Estimates from a network trained on simulations for possibly hypothetical materials (not first-principles results).

We ran ML-HSE06 on a substitutional Si impurity at the Al site in Al4CO4 (aluminium tetraoxycarbide) (space group Cmc2_1) (remark: further charges may be stable) and found that its (+1/0) defect level above the top of the valence band is 4.63 eV.
We ran ML-r2SCAN with HSE06 band edges on the Sc self-interstitial in CdSc6TeS9 (space group P-1) (remark: further charges may be stable) and found that its (+1/0) defect level above the top of the valence band is 1.39 eV.
When a substitutional Se impurity at the P site in RuP4 (ruthenium tetraphosphide) (space group P-1) is calculated with ML-DD-RSH-CAM (remark: further charges may be stable), the (+1/0) defect level above the top of the valence band is 1.73 eV.
We ran ML-DD-RSH-CAM on a Zr-on-Al antisite defect in Zn2Al7Zr2YN12 (space group Cm) (remark: further charges may be stable) and found that its (+1/0) defect level above the top of the valence band is 3.93 eV.
We ran ML-DD-RSH-CAM on a substitutional In impurity at the Cd site in mercury cadmium telluride (HgCd2Te3) (space group Cmc2_1) (remark: further charges may be stable) and found that its (+1/0) defect level above the top of the valence band is 1.36 eV.
We ran ML-HSE06 on a Ta-on-Bi antisite defect in beta-bismuth orthotantalate (remark: further charges may be stable) and found that its (+1/0) defect level above the top of the valence band is 3.70 eV.
When a Cs vacancy in cesium copper beryllium telluride (CsCuBeTe2) (space group Pbcm) is calculated with ML-r2SCAN+rVV10 with HSE06 band edges (remark: further charges may be stable), the (+1/0) defect level above the top of the valence band is 0.01 eV.
When C on N's site in AlN (space group F-43m) is calculated with ML-HSE06 (remark: further charges may be stable), the (+1/0) defect level above the top of the valence band is 0.90 eV.
When a substitutional C impurity at the O site in MgAl2O4 (magnesium aluminium oxide) (space group Pnma) is calculated with ML-r2SCAN with HSE06 band edges (remark: further charges may be stable), the (+1/0) defect level above the top of the valence band is 2.89 eV.
We ran ML-HSE06 on interstitial H in Pd2KRb3Te2O10 (space group P2_1/m) (remark: further charges may be stable) and found that its (+1/0) defect level above the top of the valence band is 1.95 eV.
We ran ML-r2SCAN with HSE06 band edges on Al on Mg's site in CaMg3SiN4 (space group I41/a) (remark: further charges may be stable) and found that its (+1/0) defect level above the top of the valence band is 3.57 eV.
We ran ML-r2SCAN+rVV10 with HSE06 band edges on interstitial H in SnCdAsP (space group I2_12_12_1) (remark: further charges may be stable) and found that its (+1/0) defect level above the top of the valence band is 0.71 eV.